ML-HSE06+SOC gives a ZnSe/Al0.9375Ga0.0625P heterostructure grown on ZnSe(001) a predicted bandgap of Al0.9375Ga0.0625P of 1.94 eV.
ML-HSE06+SOC gives an InAs/In0.625Al0.25Ga0.125Sb heterostructure grown on ZnTe(110) a predicted bandgap of In0.625Al0.25Ga0.125Sb of 0.539 eV.
ML-HSE06+SOC gives a CdS/In0.1875Ga0.8125As0.5Sb0.5 heterostructure grown on InP(001) a predicted bandgap of In0.1875Ga0.8125As0.5Sb0.5 of 0.589 eV.
ML-HSE06+SOC predicts that a GaAs0.5625P0.4375/In0.25Ga0.75As0.25P0.75 heterostructure grown on GaAs(001) has a predicted bandgap of In0.25Ga0.75As0.25P0.75 of 1.78 eV.
ML-HSE06+SOC gives an In0.5Al0.5As0.625Sb0.375/AlAs heterostructure grown on GaSb(110) a predicted bandgap of AlAs of 1.01 eV.
ML-HSE06+SOC gives an In0.4375Al0.5625As/Si0.25Ge0.75 heterostructure grown on Si(001) a predicted bandgap of Si0.25Ge0.75 of 0.67 eV.
ML-HSE06+SOC gives an In0.5625Ga0.4375As0.75Sb0.25/Al0.875Ga0.125As0.25Sb0.75 heterostructure grown on InP(110) a predicted bandgap of Al0.875Ga0.125As0.25Sb0.75 of 1.11 eV.
ML-HSE06+SOC predicts that a MgS0.3125Se0.6875/In0.625Al0.375As heterostructure grown on In0.75Al0.25As(001) has a predicted bandgap of In0.625Al0.375As of 1.05 eV.
ML-HSE06+SOC predicts that a Hg0.3125Zn0.6875Se0.375Te0.625/Zn0.375Mg0.625Te heterostructure grown on MgSe(001) has a predicted bandgap of Zn0.375Mg0.625Te of 2.11 eV.
ML-HSE06+SOC predicts that a Si0.71875Ge0.28125/Ge0.96875Sn0.03125 heterostructure grown on Si0.5Ge0.5(001) has a predicted bandgap of Ge0.96875Sn0.03125 of 0.534 eV.
ML-HSE06+SOC predicts that an In0.875Ga0.125As/GaAs0.5625Sb0.4375 heterostructure grown on CdSe(110) has a predicted bandgap of GaAs0.5625Sb0.4375 of 0.272 eV.
ML-HSE06+SOC predicts that Ge0.96875Sn0.03125/In0.75Ga0.25As on Si0.71875Ge0.28125(001) has a predicted bandgap of In0.75Ga0.25As of 0.428 eV.